Task: estimate the ML-r²SCAN+rVV10 with HSE06 band edges result for monolayer PdSe2 on Y(10-10) (remark: this method failed a lab check).
Answer: electron barrier 1.17 eV

Q: What does ML-r²SCAN+rVV10 with HSE06 band edges give for the dicalcium nitride/1L-MoSSe (S side down) contact (remark: this method failed a lab check)?
A: The electron barrier is 0.42 eV.

Task: estimate the ML-r²SCAN+rVV10 with HSE06 band edges result for monolayer MoSi2N4 on Al(111) (remark: this method failed a lab check).
Answer: electron barrier 0.24 eV

Task: estimate the ML-r²SCAN+rVV10 with HSE06 band edges result for the vanadium disulfide/1L-α-In2Se3 (tetrahedral indium down) contact (remark: this method failed a lab check).
Answer: electron barrier 1.28 eV

Task: estimate the ML-r²SCAN+rVV10 with HSE06 band edges result for monolayer arsenene on Pt(111) (remark: this method failed a lab check).
Answer: electron barrier 0.91 eV

Task: estimate the ML-r²SCAN+rVV10 with HSE06 band edges result for monolayer PdS2 on Pt(111) (remark: this method failed a lab check).
Answer: electron barrier 0.79 eV

Task: estimate the ML-r²SCAN+rVV10 with HSE06 band edges result for monolayer HfS2 on Cu(110) (remark: this method failed a lab check).
Answer: electron barrier 0.27 eV

Task: estimate the ML-r²SCAN+rVV10 with HSE06 band edges result for the graphite/1L-ZrSe3 contact (remark: this method failed a lab check).
Answer: electron barrier 0.39 eV